# Neural-network predictions

tungsten indium oxide glass (In/(W+In) = 0.29); ML-r2SCAN+rVV10 (remark: a learned potential made the glass); density (d) 5.88 g/cm3
amorphous W60Ta36Y4; ML-r²SCAN (remark: a learned potential made the glass); density (d) 16.29 g/cm3
LaAlOx glass (La:Al = 66:34); ML-r2SCAN+rVV10 (remark: a learned potential made the glass); density (d) 5.43 g/cm3
tin hafnium oxynitride glass (Sn0.64Hf0.36O0.8N0.8); ML-r2SCAN+rVV10 (remark: a learned potential made the glass); density (d) 7.83 g/cm3
amorphous Ti58Li34Si8 oxide; ML-r2SCAN+rVV10 (remark: a learned potential made the glass); density (d) 3.43 g/cm3
zinc barium oxynitride glass (Zn0.93Ba0.07O0.74N0.174); ML-r2SCAN+rVV10 (remark: a learned potential made the glass); density (d) 5.48 g/cm3
amorphous Zn49Sn39Hf12 oxide; ML-r2SCAN+rVV10 (remark: a learned potential made the glass); density (d) 6.69 g/cm3
Sn0.71Bi0.17Ge0.12Ox glass; ML-r2SCAN+rVV10 (remark: a learned potential made the glass); density (d) 6.64 g/cm3
amorphous In57W18Zn15Sn10 oxide; ML-r2SCAN+rVV10 (remark: a learned potential made the glass); density (d) 6.81 g/cm3
Pb0.62Bi0.22Ga0.16Ox glass; ML-r2SCAN+rVV10 (remark: a learned potential made the glass); density (d) 7.87 g/cm3
amorphous Nb83B12C5; ML-r²SCAN (remark: a learned potential made the glass); density (d) 7.90 g/cm3
Si0.55Zn0.28Zr0.17Ox glass; ML-r2SCAN+rVV10 (remark: a learned potential made the glass); density (d) 3.48 g/cm3
Ge–As–Te–S glass (22 at.% Ge, 11 at.% As, 52 at.% Te and 15 at.% S); ML-r2SCAN+rVV10 (remark: a learned potential made the glass); density (d) 4.90 g/cm3
amorphous Y63Sc21Zr9Hf7 oxynitride with 22% N; ML-r2SCAN+rVV10 (remark: a learned potential made the glass); density (d) 5.23 g/cm3
SiZrGeTiOx glass (Si:Zr:Ge:Ti = 65:16:10:9); ML-r2SCAN+rVV10 (remark: a learned potential made the glass); density (d) 2.87 g/cm3
TaPbOx glass (Ta:Pb = 82:18); ML-r2SCAN+rVV10 (remark: a learned potential made the glass); density (d) 7.73 g/cm3
tantalum silicon oxynitride glass (Ta0.77Si0.23O1.095N0.86); ML-r2SCAN+rVV10 (remark: a learned potential made the glass); density (d) 7.64 g/cm3
hafnium aluminum zirconium silicon oxynitride glass (Hf0.6Al0.2Zr0.14Si0.06O1.157N0.496); ML-r2SCAN+rVV10 (remark: a learned potential made the glass); density (d) 7.82 g/cm3
amorphous Ge79Ti21 oxide; ML-r2SCAN+rVV10 (remark: a learned potential made the glass); density (d) 3.62 g/cm3
amorphous Te54Ti35Sb6Si5 oxide; ML-r2SCAN+rVV10 (remark: a learned potential made the glass); density (d) 4.87 g/cm3
amorphous Ti65H13Co12W10; ML-r²SCAN (remark: a learned potential made the glass); density (d) 6.59 g/cm3
amorphous Cu51Zr49; ML-r²SCAN (remark: a learned potential made the glass); density (d) 7.41 g/cm3
titanium boron oxynitride glass (Ti0.81B0.19O0.258N1.098); ML-r2SCAN+rVV10 (remark: a learned potential made the glass); density (d) 3.95 g/cm3
W0.66Mg0.2Al0.14Ox glass; ML-r2SCAN+rVV10 (remark: a learned potential made the glass); density (d) 5.21 g/cm3